Surrogate-model predictions

ML-HSE06 gives Ti on Hf's site next to W on Hf's site in monoclinic HfO2 (P21/c) (remark: shallow levels aren't counted) a transition level above valence band (+1/0) of 3.45 eV.